{"compound": "ErSGa5", "space_group": "P4/mmm", "system": "(100)-oriented surface", "method": "ML-r2SCAN meta-GGA", "work function Φ [eV]": 4.17}
{"compound": "Nb5Zr2Hf3B20", "space_group": "P2/c", "system": "(001)-oriented surface", "method": "ML-r2SCAN meta-GGA", "work function Φ [eV]": 5.24}